Compound; Symmetry; Theory; Solar absorptance of an opaque sample [%]
InOs3O8; R-3m; ML-r²SCAN+U; 64.5
Zr18Sc2Ta4Al3; P-4m2; ML-r²SCAN; 36.6
ScZr₂Ru; Imm2, #44; ML-r²SCAN; 42.4
Sr2RhCu3In4; P-4m2; ML-r²SCAN; 30.3
La₃PtPd; C2/m, #12; ML-r²SCAN; 41.5
La2Cu5Zn12; R-3m; ML-r²SCAN; 30.4
Li₂ErAg; P4/mmm, #123; ML-r²SCAN; 28.7
TiNb₅Ir₆; Immm, #71; ML-r²SCAN; 38.7
SmAuCd; P-62m; ML-r²SCAN; 40.3
Hf₉Nb₆Zn₁₀Co₅; P3̄m1, #164; ML-r²SCAN; 40.4
Mg₃Ag₄Zn₇; C2/m, #12; ML-r²SCAN; 21.0
Mg₉ZnNi₂; P4/mmm, #123; ML-r²SCAN; 23.3
Ni₂Cu₈Mn; C2/m, #12; ML-r²SCAN; 31.5
Ca₄PdIn; C2/c, #15; ML-r²SCAN; 35.1
GdPd₅Rh₂; Immm, #71; ML-r²SCAN; 33.7
Sc₃Mg₃NiGe₂; P6̄2m, #189; ML-r²SCAN; 47.0
Al₅Zn₆Pd₅; Fmmm, #69; ML-r²SCAN; 32.0
Ti₄ZnC₂P; Pmmm, #47; ML-r²SCAN; 47.2
Zr3Co4CuRhAu4; C2/m; ML-r²SCAN; 42.8
In₆Ga₅Sn; C2/m, #12; ML-r²SCAN; 14.3
TbCdZn; P6̄2m, #189; ML-r²SCAN; 41.0
Mg₂₀FeNi₃Ag₁₆; P4₂/mnm, #136; ML-r²SCAN; 21.3
La₂Zn₆Al; P3̄m1, #164; ML-r²SCAN; 33.8
NbNi₂Pd; Pmmn, #59; ML-r²SCAN; 39.8
Mn₂Be₁₇; P3m1, #156; ML-r²SCAN; 45.2
Pd7InSe2; I4/mmm; ML-r²SCAN; 38.2
GaGe; P6₃/mmc, #194; ML-r²SCAN; 31.4
SmZn₃; Cmcm, #63; ML-r²SCAN; 40.4
PrFeGeC; P4/nmm, #129; ML-r²SCAN; 49.5
TiMn2AlP2; P63/mmc; ML-r²SCAN; 47.0
MgTe₄; P4/mcc, #124; ML-r²SCAN+rVV10; 45.8
MgSnRh; P4/nmm, #129; ML-r²SCAN; 44.4